These calculated values have been blurred a little, so none is exact.

Estimated upper limit on E_mig for 3D diffusion for W migration by the interstitial mechanism in ZrO2 (P21/c, monoclinic, charge +2) (approximate r²SCAN): about 2.98 eV.
If you need the valence band offset Ev(phosphorene) − Ev(SbI3) for SbI3/phosphorene bilayer (remark: this method failed a lab check: barrier for holes), approximate r2SCAN+rVV10 with HSE06 band edges gives about 1.35 eV.
We report the approximate HSE change in the band offsets of In0.5Ga0.5As relative to InP for the B-for-Ga or B-for-In substitution at the heterointerface of In0.5Ga0.5As on (001)-oriented InP (1.43×10¹⁴ per cm²) as about 0.00 eV.
The ΔE_seg per defect for a Σ5(210) grain boundary in Rh with S at interstitial site 1 and C at interstitial site 2, according to approximate r2SCAN (Ansatz, on a learned potential's structure, coarse mesh), is about -1.19 eV.
The approximate HSE functional places the highest TS energy among impurity hops for diffusion of Ti-site Sn via Ti vacancies in rutile titanium dioxide (net charge -4) at about 2.36 eV.
The ΔEm for migration in the (0 0 1) plane obtained with approximate HSE for migration of the N interstitial in tetragonal strontium titanate (triply positive) is about 0.32 eV.
Result for a defect pair of O-site C and Hf-site Mg in o-hafnium oxide (Pca2_1, no. 29) (remark: the host may rearrange around Mg_Hf(0)), approximate HSE level, Eb (neutral pair from neutral constituents, positive = bound): 5.59 eV.
In approximate r2SCAN+rVV10, the ideal work of separation associated with SrO-terminated SrTiO3(001) (cubic perovskite type) covered by Ir(111) (remark: the interface didn't stay intact; this method failed a lab check: a work of adhesion's change between two substrates) is about 1.20 J/m^2.
The approximate r²SCAN 3D migration barrier for diffusion of Nb-site Ge via Nb vacancies in bcc niobium is about 0.83 eV.
